These calculated values have been blurred a little, so none is exact.

Note on a Cu(111)/SiC(10−10) (4H structure) stack: n-SBH with approximate r2SCAN+rVV10 with HSE06 band edges is about 1.66 eV.
The n-SBH that approximate r2SCAN with HSE06 band edges assigns to Re3B on CdS(0001) (remark: this method failed its lab check) is -0.53 eV.
Approximate r2SCAN with HSE06 band edges predicts the n-SBH for YAs on a β-Ga2O3(100) substrate (remark: this method failed its lab check) to be 2.16 eV.
Here the n-SBH for Cr(110) on ScN(001) (rock salt structure) is given by approximate r2SCAN+rVV10 with HSE06 band edges as -0.52 eV.
With exchange and correlation described by approximate r2SCAN+rVV10 with HSE06 band edges, the n-SBH for monolayer WSi2N4 on Ti(11-20) (remark: this method failed a lab check: a barrier's change between two contacts, against spectra) is -0.08 eV.
This section concerns amorphous B2O3 on 4H-SiC (remark: a learned potential made the glass; this method failed a lab check: barrier for electrons), whose electron injection barrier in approximate r2SCAN with hybrid band edges is about 3.7 eV.
Density functional theory with approximate r2SCAN+rVV10 with HSE06 band edges puts the n-SBH for a Rh(111)/CaCO3(10−14) (calcite type) stack at about 3.7 eV.
Approximate r2SCAN with hybrid band edges puts the electron injection barrier for the interface between Hf0.7Sr0.3O1.7 and 4H-SiC (remark: a learned potential made the glass; this method failed a lab check: barrier for electrons) at 0.7 eV.
With the approximate r2SCAN+rVV10 with HSE06 band edges functional, the n-SBH for a Zn(0001)/TiO2(100) (rutile structure) stack works out to 0.1 eV.
Evaluating the n-SBH for YSi on Si(001), with segregated Bi (remark: this method failed its lab check) with approximate r2SCAN with HSE06 band edges gives 0.2 eV.
According to approximate r2SCAN+rVV10 with HSE06 band edges, the n-SBH for Rh(111) on top of SrCaGe(001) (remark: this method failed a lab check: a barrier's change between two metals on one substrate) equals 1.1 eV.
Turning to monolayer ZrSe3 in contact with ZrSiSe (remark: this method failed a lab check: a barrier's change between two contacts, against spectra), the approximate r2SCAN+rVV10 with HSE06 band edges n-SBH amounts to 0.22 eV.
The n-SBH for a Fe(110)/CaO(001) (rock salt type) stack, according to approximate r2SCAN+rVV10 with HSE06 band edges, is 2.05 eV.
When Sn(100) on NaCl(110) (rock salt structure) is treated with approximate r2SCAN+rVV10 with HSE06 band edges, the n-SBH is 3.32 eV.
This section concerns Ti3AlC2(0001) on top of OsAl2(001) (remark: this method failed a lab check: a barrier's change between two metals on one substrate), whose n-SBH in approximate r2SCAN+rVV10 with HSE06 band edges is about 0.6 eV.
The predicted n-SBH for TaNi3(001) on top of cubic GeTe(111) (remark: this method failed a lab check: a barrier's change between two metals on one substrate), using approximate r2SCAN+rVV10 with HSE06 band edges, is 0.18 eV.
